Estimated by a model fitted to DFT

| compound | symmetry | system | method | remark | result |
|---|---|---|---|---|---|
| α-quartz silicon dioxide | - | defect pair of a N-for-O substitution and a Ca-for-Si substitution | ML-estimated DFT-HSE06 | shallow levels aren't counted | (0/-1) charge transition level above the VBM 3.13 eV |
| diamond cubic elemental silicon | Fd-3m | defect pair of an interstitial Li atom and As on a lattice site | ML-estimated DFT-HSE06 | - | association energy for As_Si^{•} + Li_i^{•} → (As_Si-Li_i)^{••} (isolated defects minus complex) -0.47 eV |